A fitted model's guesses for possibly hypothetical materials:

Q: What does ML-HSE06 with spin–orbit coupling give for In0.5625Al0.4375As/Zn0.4375Cd0.5625Se on InP(001) (remark: this method failed a lab check)?
A: The electron barrier from the first layer into the second is -0.28 eV.

Q: What does ML-HSE06 with spin–orbit coupling give for InP/ZnS0.1875Te0.8125 on ZnTe(001) (remark: this method failed a lab check)?
A: The electron barrier from the first layer into the second is 0.80 eV.

Task: estimate the ML-HSE06 with spin–orbit coupling result for Cd0.0625Mg0.9375S0.125Te0.875/CdTe on ZnTe(001) (remark: this method failed a lab check).
Answer: electron barrier from the first layer into the second -0.75 eV

Task: estimate the ML-HSE06 with spin–orbit coupling result for a CdS0.4375Se0.3125Te0.25/CdTe heterostructure grown on CdTe(110) (remark: this method failed a lab check).
Answer: electron barrier from the first layer into the second 0.74 eV

Task: estimate the ML-HSE06 with spin–orbit coupling result for InP/AlAs on In0.375Al0.625As(001) (remark: this method failed a lab check).
Answer: electron barrier from the first layer into the second 0.31 eV

Task: estimate the ML-HSE06 with spin–orbit coupling result for a Mg0.125Cd0.125Zn0.75O/Al0.8125In0.1875N heterostructure grown on GaN(0001) (remark: this method failed a lab check).
Answer: electron barrier from the first layer into the second 0.85 eV

Task: estimate the ML-HSE06 with spin–orbit coupling result for a Ga0.75In0.25As/In0.3125Ga0.6875As0.8125P0.1875 heterostructure grown on GaAs(110) (remark: this method failed a lab check).
Answer: electron barrier from the first layer into the second 0.06 eV

Q: What does ML-HSE06 with spin–orbit coupling give for an AlSb0.5625As0.4375/Ga0.9375In0.0625Sb heterostructure grown on InAs0.125P0.875(110) (remark: this method failed a lab check)?
A: The electron barrier from the first layer into the second is -0.16 eV.

Task: estimate the ML-HSE06 with spin–orbit coupling result for GaAs/Al0.4375Ga0.5625As0.9375Sb0.0625 on GaAs(001) (remark: this method failed a lab check).
Answer: electron barrier from the first layer into the second 0.33 eV

Q: What does ML-HSE06 with spin–orbit coupling give for an In0.9375Ga0.0625As0.3125P0.6875/MgSe heterostructure grown on InP(110) (remark: this method failed a lab check)?
A: The electron barrier from the first layer into the second is 0.88 eV.

Q: What does ML-HSE06 with spin–orbit coupling give for an In0.8125Ga0.1875As0.0625P0.9375/Ga0.4375In0.5625As heterostructure grown on InP(110) (remark: this method failed a lab check)?
A: The electron barrier from the first layer into the second is -0.27 eV.

Q: What does ML-HSE06 with spin–orbit coupling give for a GaSb/AlSb0.6875P0.3125 heterostructure grown on In0.375Ga0.625As(001) (remark: this method failed a lab check)?
A: The electron barrier from the first layer into the second is -0.20 eV.

Task: estimate the ML-HSE06 with spin–orbit coupling result for an AlSb/Ga0.6875Al0.3125Sb heterostructure grown on In0.1875Ga0.8125As(001) (remark: this method failed a lab check).
Answer: electron barrier from the first layer into the second 0.17 eV

Task: estimate the ML-HSE06 with spin–orbit coupling result for GaP/In0.125Ga0.875P on GaP(001) (remark: this method failed a lab check).
Answer: electron barrier from the first layer into the second -0.03 eV

Q: What does ML-HSE06 with spin–orbit coupling give for a GaSb/Mg0.9375Cd0.0625Se heterostructure grown on GaSb(001) (remark: this method failed a lab check)?
A: The electron barrier from the first layer into the second is 0.23 eV.

Task: estimate the ML-HSE06 with spin–orbit coupling result for an Al0.625Ga0.375As0.5P0.5/GaP heterostructure grown on GaAs(110) (remark: this method failed a lab check).
Answer: electron barrier from the first layer into the second -0.03 eV